Estimated by a model fitted to DFT

Crystal  Theory  Remark  Separation work [J/m2]
fluorite-type PrH₂(110) on a tetragonal Ba₂OTe(001) substrate  estimated r²SCAN+rVV10  this method failed a lab check: work of separation  0.4